To the reader: each result here is what a machine-learned model estimates the named functional would give, not a calculation or measurement. Some random noise has been added.

Estimated r2SCAN | one Fe atom in an interstitial position at the interface that SiGe(001) forms with Sr5Ge3 (remark: an idealized interface) | best-site segregation energy | -0.9 eV
At the estimated r2SCAN level, the segregation energy per dopant atom for one Pt atom in an interstitial position at the buried interface of amorphous TiO2-covered Ge(001) (remark: an idealized interface; a learned potential made the glass) is -0.7 eV.
Using estimated r2SCAN, we find that the dopant segregation energy (positive if the dopant prefers the semiconductor interior to every interface site) for S on the Si sublattice placed at the Al-on-Si(110) interface (remark: an idealized interface) is about -2.8 eV.
If estimated r2SCAN is used for the O_i defect at the Si(111) face beneath a layer of Sb (arsenic type) (remark: an idealized interface), the resulting minimum segregation energy (interface minus semiconductor interior, at the most favourable site) is -0.1 eV.
The estimated r2SCAN data give the segregation energy (dopant energy at the best interface site minus that inside the semiconductor) for the vanadium interstitial at the buried interface of Sb-covered Si(001) (remark: an idealized interface) as -0.5 eV.
The estimated r2SCAN prediction for the interfacial dopant segregation energy of Re on SiGe(001) with one Fe atom in an interstitial position at the interface (remark: an idealized interface) is about -2.3 eV.
For a system consisting of an interface between amorphous Ho2Si2O7 and Si(001) containing the Be_Si substitutional defect (remark: an idealized interface; a learned potential made the glass), the estimated r2SCAN segregation energy per atom (most stable interface position minus a position inside the semiconductor) is -0.7 eV.
